Rough figures, taken from calculations and perturbed at random

According to approximate HSE, the aluminum–hafnium complex (Al_Si–Hf_Si) in beta-silicon nitride (P6₃/m, hexagonal) (remark: some electrons of Al_Si–Hf_Si(-2) may be the host's own) has a transition level ε(-/2-) measured from the VBM of 5.2 eV. At the approximate HSE level, F on O's site next to Nb on Hf's site in monoclinic HfO2 (P21/c) shows a transition level ε(+/0) measured from the VBM of 3.67 eV. At the approximate HSE level, a tin dopant on a zinc site in zincite (zinc(II) oxide) (remark: at or just beyond a band edge in HSE06) shows a transition level ε(+/0) measured from the VBM of 2.17 eV. At the approximate HSE level, the tin–vacancy complex (Sn_C–v_C) in cubic diamond (carbon) shows a transition level ε(0/-) measured from the VBM of 1.8 eV. According to approximate HSE, Al on Si's site in 3C-SiC (F-43m) (remark: Al_Si(0) may not be converged) has a transition level ε(0/-) measured from the VBM of -0.18 eV. According to approximate HSE, the boron–zirconium complex (B_Al–Zr_Al) in wurtzite aluminum nitride has a transition level ε(+/0) measured from the VBM of 4.17 eV. According to approximate HSE, the arsenic–vacancy complex (As_B–v_B) in cubic boron arsenide (F-43m, cubic) has a transition level ε(+/0) measured from the VBM of 0.04 eV. At the approximate HSE level, the hafnium–tantalum complex (Hf_Zr–Ta_Zr) in m-zirconium oxide shows a transition level ε(+/0) measured from the VBM of 4.26 eV. According to approximate HSE, the zinc–vacancy complex (Zn_Al–v_Al) in alpha-aluminium oxide (remark: Zn_Al–v_Al can rearrange into a lower defect) has a transition level ε(-/2-) measured from the VBM of 1.92 eV. According to approximate HSE, the vacancy–vacancy complex (v_O–v_O) in α-quartz germanium oxide has a transition level ε(0/-) measured from the VBM of 5.23 eV. At the approximate HSE level, the aluminum–tantalum complex (Al_Hf–Ta_Hf) in monoclinic ordered Hf₀.₅Zr₀.₅O₂ (Pc, monoclinic) (ordered alloy phase) shows a transition level ε(-/2-) measured from the VBM of 5.44 eV. At the approximate HSE level, a sulfur dopant on an oxygen site in bixbyite indium sesquioxide (Ia-3, cubic) (remark: the host may rearrange around S_O(+4); S_O(+4) may not be converged) shows a transition level ε(4+/2+) measured from the VBM of 1.18 eV. At the approximate HSE level, the boron–lanthanum complex (B_Si–La_Hf) in zircon-type hafnium orthosilicate (remark: the host may rearrange around B_Si–La_Hf(+1)) shows a transition level ε(+/0) measured from the VBM of 0.31 eV. At the approximate HSE level, a nitrogen dopant on an oxygen site in rutile stannic oxide (remark: N_O(+5) can rearrange into a lower defect; N_O(+5) may not be converged; N_O(+4) may not be converged; the host may rearrange around N_O(+4); the host may rearrange around N_O(+5)) shows a transition level ε(5+/4+) measured from the VBM of 0.22 eV. At the approximate HSE level, the magnesium–fluorine complex (Mg_Si–Fᵢ) in alpha-quartz silicon dioxide (P3₂21, trigonal) (remark: Mg_Si–F_i(+2) can rearrange into a lower defect; the host may rearrange around Mg_Si–F_i(+2); Mg_Si–F_i(+1) can rearrange into a lower defect; the host may rearrange around Mg_Si–F_i(+1); Mg_Si–F_i can rearrange into a lower defect) shows a transition level ε(2+/+) measured from the VBM of -0.04 eV. At the approximate HSE level, S on As's site next to interstitial H in zinc-blende GaAs (F-43m) shows a transition level ε(2+/0) measured from the VBM of 0.4 eV.